Please note that all values here are machine-learned estimates of the indicated method's results, not actual calculations or measurements. Some random noise has been added.

Surrogate HSE06 | the 1NN complex of Sb on the O sublattice with vanadium occupying one Cu site in Cu2O (Pn-3m) | binding energy (neutral pair relative to its separate neutral parts, positive if bound) | 1.0 eV
Question: For substitutional Zn on the Mg site and one Nb atom in an interstitial position in adjacent positions in the rock-salt MgO lattice, what is the defect binding energy (pair and separate parts all uncharged, positive means bound) in surrogate HSE06? Answer: 2.3 eV.
Q: What is the surrogate HSE06 pairwise binding energy for Co on the Sn sublattice immediately neighbouring the Mo-on-Sn substitution in rutile SnO2 (remark: all defects neutral)? A: 0.8 eV.
The neutral-pair binding energy for the nearest-neighbour pair of the Hf interstitial and Nb at an interstitial site in InGaZnO4 (P2/m), according to surrogate HSE06, is about -1.2 eV.
Method: surrogate HSE06; property: association energy (energy released on pairing, with all species neutral); structure: the nearest-neighbour configuration of Cl at a site normally held by O and a single Pd atom replacing La in LaAlO3; value: 2.24 eV.
For one C atom in place of a host Se atom in the first coordination shell of one Ta atom in an interstitial position in bulk 2H-WSe2, the neutral-pair binding energy expected from surrogate HSE06 is about 3.3 eV.
Here the neutral-pair binding energy for the 1NN complex of Cu on the Mo sublattice with a single Mo interstitial in MoS2 (P63/mmc) is given by surrogate HSE06 as 5.5 eV.
As for a complex of an extra Ni atom on the monolayer and substitutional W on the Mo site at nearest-neighbour separation in monolayer MoS2, the defect-pair binding energy (all species neutral, positive for attraction) with surrogate HSE06 comes out at 1.5 eV.
Going by surrogate HSE06, the pairing energy (isolated neutral defects minus neutral pair, positive if bound) for the Ni-on-Mo substitution and a single Ti adatom side by side in monolayer MoSe2 should be about 4.68 eV.
Q: What is the surrogate HSE06 binding energy (cost of moving the two defects far apart, all species neutral) for a pair of adjacent defects in zinc-blende InP comprising Ca occupying one In site and the Mn_In substitutional defect? A: 0.6 eV.
Note that the surrogate HSE06 neutral-pair binding energy (positive when the pair is more stable than its separate neutral parts) for the 1NN complex of a single Ga atom replacing Te with an extra Sc atom on the monolayer in monolayer MoTe2 is 0.6 eV.
Question: For a complex of one Bi atom in place of a host C atom and a single Li interstitial at nearest-neighbour separation in 4H-SiC, what is the pair binding energy (energy of the isolated neutral defects minus that of the neutral pair) in surrogate HSE06? Answer: about 0.23 eV.
Q: What is the surrogate HSE06 pair dissociation energy (energy needed to split the neutral pair into isolated neutral defects) for the C interstitial adjacent to P at a site normally held by S in WS2 (P63/mmc)? A: 0.5 eV.
We consider the nearest-neighbour pair of Ba on the La sublattice and a vacancy on the Al sublattice in LaAlO3, for which the surrogate HSE06 defect binding energy (pair and separate parts all uncharged, positive means bound) is -1.16 eV.
Using surrogate HSE06, we find that the defect-defect binding energy for the 1NN complex of a single Cr interstitial with the In_Zn substitutional defect in ZnO (remark: all defects neutral) is 0.22 eV.
